Estimated by a model fitted to DFT

Crystal & Method & Ideal work of separation [J m⁻²] \\
\hline
Ga$_2$Se$_3$(010) [Cc] on top of GeSe(001) [Pnma] & ML-estimated r2SCAN+rVV10 & 0.43 \\
KSnAs(10$\bar{1}$0) [P6$_3$mc] on top of ZrMo$_2$O$_8$(20$\bar{1}$) [C2/c] & ML-estimated r2SCAN+rVV10 & 0.96 \\